Machine-learning estimates, not calculations

estimated HSE06 hybrid DFT run on magnesium oxide (MgO) (No. 225), gallium–niobium defect pair (Ga_Mg–Nb_Mg) (remark: shallow levels aren't counted) finished: (+1/0) level relative to the valence band maximum = 5.28 eV
surrogate HSE06 hybrid DFT run on zinc-blende gallium arsenide, oxygen–selenium defect pair (O_As–Se_As) (remark: shallow levels aren't counted) finished: (+2/0) level relative to the valence band maximum = 0.54 eV
ML-estimated HSE06 hybrid DFT run on sapphire (alumina), hafnium–tin defect pair (Hf_Al–Sn_Al) (remark: shallow levels aren't counted) finished: (+2/0) level relative to the valence band maximum = 4.84 eV
ML-HSE06 hybrid DFT run on beta-gallium oxide (No. 12), indium–strontium defect pair (In_Ga–Sr_Ga) (remark: shallow levels aren't counted) finished: (+1/0) level relative to the valence band maximum = 0.6 eV